Compound; Symmetry; Functional; Result
Er3Lu3MoO12; R-3; ML-DFT-r2SCAN; r2SCAN electronic dielectric constant 4.77
KNaAl2N4H4; Cm; ML-DFT-r2SCAN; r2SCAN electronic dielectric constant 3.14
Hg2GeSiAs4; I-4; ML-DFT-HSE06; clamped-ion dielectric permittivity ε(∞) 15.9
CuGa3O5; #187; ML-DFT-r2SCAN; r2SCAN electronic dielectric constant 4.43